Estimates from a network trained on simulations for materials that may not exist (not simulated directly)

## BaS2Zn (Pnma)
ML-r2SCAN results
shear modulus: 23.8 GPa